Machine-learning estimates, not calculations

* tetragonal BaSe3(100) with a hexagonal Ti2GaC(0001) overlayer: ML-predicted r2SCAN+rVV10 (remark: this method failed a lab check: work of separation) work of interfacial separation 4.05 J/m^2
* P-3m1 MgBr2(0001) on R-3m Sr2NI(10-14): ML-predicted r2SCAN+rVV10 work of interfacial separation 0.25 J/m^2
* Pn-3m Cu2O(110) on Cc Cu2SiS3(010): ML-predicted r2SCAN+rVV10 work of interfacial separation 1.13 J/m^2
* tetragonal Ni3P(100) with a cubic Cr(100) overlayer: ML-predicted r2SCAN+rVV10 work of interfacial separation 3.86 J/m^2
* P3121 AlPO4(0001) on P63mc BeO(11-20): ML-predicted r2SCAN+rVV10 work of interfacial separation 0.92 J/m^2
* Immm V3B4(001) on Fm-3m Co2MnGa(110): ML-predicted r2SCAN+rVV10 work of interfacial separation 4.81 J/m^2
* tetragonal ZnCN2(110) with a cubic Ra(110) overlayer: ML-predicted r2SCAN+rVV10 (remark: this method failed a lab check: work of separation) work of interfacial separation 0.93 J/m^2
* orthorhombic YScO3(100) with a hexagonal Mg(10-10) overlayer: ML-predicted r2SCAN+rVV10 (remark: this method failed a lab check: work of separation) work of interfacial separation 1.23 J/m^2
* cubic CuS2(110) with a monoclinic Pt3Si(10-1) overlayer: ML-predicted r2SCAN+rVV10 work of interfacial separation 1.67 J/m^2
* cubic Cs2PbCl6(100) with a hexagonal Ti(0001) overlayer: ML-predicted r2SCAN+rVV10 (remark: this method failed a lab check: work of separation) work of interfacial separation 0.68 J/m^2
* Pm-3m HoHg(110) on I4/mmm ZrAl3(001): ML-predicted r2SCAN+rVV10 work of interfacial separation 2.34 J/m^2
* hexagonal Ta2AlC(0001) with a trigonal Ag2F(01-11) overlayer: ML-predicted r2SCAN+rVV10 work of interfacial separation 3.19 J/m^2
* orthorhombic Cu2CdSiS4(110) with a hexagonal GaN(10-10) overlayer: ML-predicted r2SCAN+rVV10 work of interfacial separation 0.81 J/m^2
* orthorhombic OsP2(010) with a tetragonal TaO2(101) overlayer: ML-predicted r2SCAN+rVV10 (remark: this method failed a lab check: work of separation) work of interfacial separation 2.51 J/m^2
* orthorhombic PtGe(001) with an orthorhombic Ga(111) overlayer: ML-predicted r2SCAN+rVV10 work of interfacial separation 1.87 J/m^2
* hexagonal GaN(10-10) with a tetragonal HfSiS(001) overlayer: ML-predicted r2SCAN+rVV10 (remark: this method failed a lab check: work of separation) work of interfacial separation 0.5 J/m^2